Estimates, from a fitted model

# ML-estimated average atomic volume [Å³ per atom]; ML-estimated shear modulus [GPa]; ML-estimated formation enthalpy [eV atom⁻¹]
B₇BaNb₂Sr: 12.8 119 -0.54
KWSO₆F: 14.8 18.7 -2.1
KCd4Sb3: 30 7.1 -0.22
Ni₈Bi₈SeI: 21 22.9 -0.11
Te₅H₃FN₂: 19.7 11.1 -0.13
BaSb: 41 16.9 -1.1
TlHC₃S₂O₄F₆ [No. 15]: 14.8 5.3 -1.3
La₂C₂O₇N₉H₁₅: 9.9 11.3 -0.8
GeGaCrO₄: 11.9 60 -2.0
H₂SiIF: 22 4.01 -0.9
YSn₂Pt₂: 21 25.4 -0.9
AsC₆O₆F₉: 13.1 5.7 -1.4
Cd₂I₅: 38 7.1 -0.63
KMnH₄SO₆F: 11.2 16.3 -1.7
EuFe₄S₃O₁₂: 12.8 35.1 -1.8
CsNbTe₃: 35 10.3 -0.75
PrMg2Pd: 23 21.6 -0.55
RbLaSiO₄: 15.3 39.0 -3.3
Al₂ZnSn₄S₆F₄: 21 18.9 -1.5
Sr₅Nb₂O₁₀: 14.9 56 -3.2
RbNa₂Fe₃N₄ClO₁₄: 13.8 17.9 -1.1
Ca₂MgRuO₆ [No. 14]: 11.4 68 -2.4
ZnGe5H6Se4 [P2/c]: 19.4 11.2 -0.15
Zr₀.₀₅In₀.₉₅: 26 12.8 -0.09
Sn₆CN₅: 17.8 32.0 0.10
TiH7CuC5O5Cr: 10.9 14.2 -0.8
EuNi₂SnS₄ [No. 121]: 19.6 30.8 -0.9
RbLiB₄S₇: 21 11.8 -0.80
NaNiH5CNF4: 9.4 14.9 -1.4
NaTbSe₂: 26 25.8 -1.9
NaHf₂Sn₂CuS₈: 22 23.2 -1.1
Pr₃SiO [No. 62]: 23 38.6 -1.6